Surrogate-model predictions

hexagonal perovskite Ba5Nb4O15(0001) on a trigonal GeO2(10-10) substrate; ML-predicted r2SCAN+rVV10; work of separation: 0.9 J/m2
Na(110) on YPO4(100) (zircon structure); ML-predicted r2SCAN+rVV10 (remark: this method failed a lab check: a work of adhesion's change between two substrates); work of separation: 0.7 J/m2
P4/mbm V3B2(100) on P-4m2 AlInAs2(100) [zincblende (110)]; ML-predicted r2SCAN+rVV10 (remark: this method failed a lab check: work of separation); work of separation: 3.2 J/m2
Pm-3m TiRu(111) on Ibam Ba2ZnSb2(010); ML-predicted r2SCAN+rVV10 (remark: this method failed a lab check: work of separation); work of separation: 1.8 J/m2
hexagonal Dy(0001) on an antifluorite Li2O(111) substrate; ML-predicted r2SCAN+rVV10 (remark: this method failed a lab check: work of separation); work of separation: 0.7 J/m2
rhombohedral Bi(0001) on a cubic Ti2C(111) substrate; ML-predicted r2SCAN+rVV10; work of separation: 2.1 J/m2
trigonal La2O3(01-11) on a trigonal Ac2O3(0001) substrate; ML-predicted r2SCAN+rVV10; work of separation: 1.4 J/m2
antiperovskite Ti3InN(100) on an orthorhombic BaAg2(011) substrate; ML-predicted r2SCAN+rVV10; work of separation: 1.3 J/m2
hexagonal Ni3N(0001) on a NaCl-type HoS(100) substrate; ML-predicted r2SCAN+rVV10; work of separation: 2.5 J/m2
orthorhombic Ti9Se2(100) on a rhombohedral NaYS2(0001) substrate; ML-predicted r2SCAN+rVV10 (remark: this method failed a lab check: work of separation); work of separation: 0.8 J/m2
L12 HfIr3(110) on a tetragonal NbTe4(100) substrate; ML-predicted r2SCAN+rVV10; work of separation: 2.3 J/m2
Mn5Si3-type Y5Si3(10-10) on a cubic GaSb(110) substrate; ML-predicted r2SCAN+rVV10 (remark: this method failed a lab check: work of separation); work of separation: 2 J/m2
Fm-3m NaH(100) on I4/mcm BaTe2(112); ML-predicted r2SCAN+rVV10; work of separation: 0.4 J/m2
tetragonal Sr2TiO4(001) on an orthorhombic La3TaO7(001) substrate; ML-predicted r2SCAN+rVV10; work of separation: 1.7 J/m2
grossite CaAl4O7(100) on an orthorhombic BaSiO3(001) substrate; ML-predicted r2SCAN+rVV10; work of separation: 1.2 J/m2
orthorhombic Sr3GeO(100) on a cubic GeTe(110) substrate; ML-predicted r2SCAN+rVV10; work of separation: 1.3 J/m2
Pm-3n Mo3Si(110) on P-6m2 TaN(11-20); ML-predicted r2SCAN+rVV10; work of separation: 4.5 J/m2
tetragonal Ta2Si(101) on a cubic MgAu(111) substrate; ML-predicted r2SCAN+rVV10; work of separation: 2.7 J/m2
rhombohedral Sb(0001) on a cubic Rb2TeCl6(111) substrate; ML-predicted r2SCAN+rVV10 (remark: this method failed a lab check: work of separation); work of separation: 0.2 J/m2
P42/nmc HfO2(100) on Pm-3m BaSnO3(100); ML-predicted r2SCAN+rVV10; work of separation: 1.9 J/m2
tetragonal V3B2(110) on a tetragonal MoSi2(110) substrate; ML-predicted r2SCAN+rVV10; work of separation: 4.8 J/m2
cubic V3Si(111) on a rhombohedral MgAl2Se4(0001) substrate; ML-predicted r2SCAN+rVV10 (remark: this method failed a lab check: work of separation); work of separation: 1.3 J/m2
cubic LuRh2(111) on a cubic MgAg(110) substrate; ML-predicted r2SCAN+rVV10; work of separation: 3.1 J/m2
Cmcm TiSi2(001) on P63/mcm Y5Ge3(10-10); ML-predicted r2SCAN+rVV10; work of separation: 2.3 J/m2